Machine-learning estimates, not calculations

Crystal	Functional	Remark	Result
NiWO4 (120)/Al5C3N (0001)	ML-estimated r2SCAN+rVV10	-	ideal work of separation (W_sep) 1.29 J/m^2
Ce(001) on B-ended MgB2(10−14) (aluminium diboride structure)	ML-estimated r2SCAN+rVV10	this method has passed no lab check, and failed one on pairs that react	separation work 2.65 J/m^2
Rh(111) on YAlO3(010) (orthorhombic perovskite structure)	ML-estimated r2SCAN+rVV10	this method failed a lab check: a work of adhesion's change between two substrates	separation work 2.26 J/m^2
AlTaO4 (010)/SnO2 (100)	ML-estimated r2SCAN+rVV10	-	ideal work of separation (W_sep) 1.04 J/m^2
Al (111) deposited on TiC (110) (rock salt structure)	ML-estimated r2SCAN+rVV10	this method has passed no lab check, and failed one on pairs that react	separation work 3.76 J/m^2
Hf3AlN (001)/V2B3 (010)	ML-estimated r2SCAN+rVV10	-	ideal work of separation (W_sep) 4.7 J/m^2
YPd3 (111)/SnF4 (001)	ML-estimated r2SCAN+rVV10	this method failed a lab check: work of separation	ideal work of separation (W_sep) 0.95 J/m^2
K2HgO2 (001)/Pr2O2S (01-11)	ML-estimated r2SCAN+rVV10	-	ideal work of separation (W_sep) 0.56 J/m^2
PtSe2 (0001)/Ti2O (10-10)	ML-estimated r2SCAN+rVV10	-	ideal work of separation (W_sep) 2.96 J/m^2
TaN (10-11) (P-62m)/ScNi2 (100)	ML-estimated r2SCAN+rVV10	-	ideal work of separation (W_sep) 3.3 J/m^2
LuPd (110)/V3B4 (001)	ML-estimated r2SCAN+rVV10	-	ideal work of separation (W_sep) 3.39 J/m^2
P6/mmm LaCu2(0001) on F-43m GaSb(111)A	ML-estimated r2SCAN+rVV10	this method failed a lab check: work of separation	ideal work of separation (W_sep) 2.17 J/m^2
Zn (0001) deposited on TiSi2 (010) (C49 structure)	ML-estimated r2SCAN+rVV10	this method has passed no lab check, and failed one on pairs that react	separation work 1.68 J/m^2
Pm-3m NbIr3(100) on Fm-3m Li2O(111)	ML-estimated r2SCAN+rVV10	this method failed a lab check: work of separation	ideal work of separation (W_sep) 1.29 J/m^2
Pm-3m NdCd(110) on P63/mmc Hf(0001)	ML-estimated r2SCAN+rVV10	-	ideal work of separation (W_sep) 2.62 J/m^2
MgPd (111)/TaB2 (0001)	ML-estimated r2SCAN+rVV10	-	ideal work of separation (W_sep) 3.37 J/m^2
Ni(001) on V-ended V3Si(001) (A15 structure)	ML-estimated r2SCAN+rVV10	this method has passed no lab check, and failed one on pairs that react	separation work 5.02 J/m^2
Co (0001) deposited on NiSi (111) (MnP structure)	ML-estimated r2SCAN+rVV10	this method has passed no lab check, and failed one on pairs that react	separation work 3.86 J/m^2
fcc Co (110)/TaSi2 (0001)	ML-estimated r2SCAN+rVV10	-	ideal work of separation (W_sep) 4.34 J/m^2
Nb3B4 (001)/InGaSb2 (100) [zincblende (110)]	ML-estimated r2SCAN+rVV10	this method failed a lab check: work of separation	ideal work of separation (W_sep) 2.62 J/m^2
ZrGe (010)/TiSi2 (001) (Cmcm)	ML-estimated r2SCAN+rVV10	-	ideal work of separation (W_sep) 2.5 J/m^2
NbC (100)/PrOBr (001)	ML-estimated r2SCAN+rVV10	this method failed a lab check: work of separation	ideal work of separation (W_sep) 0.38 J/m^2
ScAl3 (111)/monoclinic MoO2 (010)	ML-estimated r2SCAN+rVV10	-	ideal work of separation (W_sep) 2.75 J/m^2
Pa (110)/CuAl (11-2)	ML-estimated r2SCAN+rVV10	-	ideal work of separation (W_sep) 3.2 J/m^2